ML-HSE06 with spin–orbit coupling predicts that the Zn$_{0.625}$Cd$_{0.375}$Se/Al$_{0.625}$Ga$_{0.375}$Sb heterojunction on GaAs(001) (remark: this method failed a lab check) has a CBO (Al$_{0.625}$Ga$_{0.375}$Sb relative to Zn$_{0.625}$Cd$_{0.375}$Se) of 0.35 eV.